Estimates, from a fitted model

# ML-estimated C11 [GPa]; ML-estimated melting point [K]; ML-estimated bulk modulus B [GPa]; ML-estimated volume per atom V₀ [Å³]
CrRuTa 372 2048 260 14.65
MgO3Te 126 1260 63 13.49
KTlSe2 35.7 869 21 29.0
F3NaSr 106 1306 55 14.97
I3N 13.6 306 8 36.8
Ge2Mo5Sn 365 1956 210 15.71
Sc0.27Al0.73N 311 2295 170 11.11
H2O2Sr 87 1016 32 11.96
Zn3Fe2Si3O12 275 1569 160 10.20
Br5CsSW 19.9 652 11 32.4
Ag0.8Na0.2F 78 751 56 14.59
Ca5Sn9VN17 230 1641 130 13.74
O8Se3Sn 61 812 28 14.60
ClCo2F9Mg2Sr 126 1239 72 13.38
B2LuNi2Si 289 1846 180 11.57
Al4FeGe2Yb2 159 1357 90 18.22
ErAsO4 258 1948 140 12.83
Sr0.8La1.2CrWO6 288 2095 160 12.41
SrBe2 91 1225 41 20.1
BaNi (P63/mmc) 45.2 1009 31 28.4
I6K2W 18.1 780 13 39.0
C2CaO6Zn 207 1248 100 10.60
Zr0.06Ti0.94C0.91 (Fm-3m) 502 3223 240 10.82
P4Si3 128 1386 69 19.05